Compound; Theory; Remark; Electron barrier from the first layer into the second [eV]
GaAs/AlAs₀.₃₁₂₅P₀.₅Sb₀.₁₈₇₅ interface, pseudomorphic on GaAs(001); ML-HSE06 + SOC; this method failed a lab check; -0.09